ML-r2SCAN predicts that Sr2Pt5Ga4 (space group Fmmm) has a hydrostatic bulk modulus of 112 GPa.

ML-r2SCAN predicts that CaCuGa₂Al₄ (space group P4/mmm) has a hydrostatic bulk modulus of 81 GPa.